Estimates, from a fitted model

Answer: the room-temperature ML-estimated band-gap energy of ReLi2Cl6 is 1.9 eV.